crystal & method & remark & work of separation [J/m²] \\
\hline
ruthenium(0001) on Ti-terminated titanium silicon carbide (0001) (312 MAX type) & ML-r2SCAN+rVV10 & this method failed a lab check & 5.67 \\
calcium(111) on B-terminated aluminum diboride (0001) (aluminium diboride type) & ML-r2SCAN+rVV10 & this method failed a lab check & 3.08 \\
magnesium(0001) on Al-terminated Ti$_2$AlC(0001) (211 MAX type) & ML-r2SCAN+rVV10 & this method failed a lab check & 1.66 \\
copper(001) on Al$_2$SiO$_5$(001) (andalusite type) & ML-r2SCAN+rVV10 & this method failed a lab check & 0.92 \\